Predictions of a model fitted to DFT for known or invented materials

Formula & Space group & Theory & Remark & max. atomic moment [Bohr magnetons] \\
\hline
Ga8 Ru1 Tb2 & P4/mmm & ML-r2SCAN & 4f moments left out & 0.20 \\
As1 K2 Re1 S4 Se1 & P-3m1 & ML-r2SCAN+rVV10 & - & 0.7 \\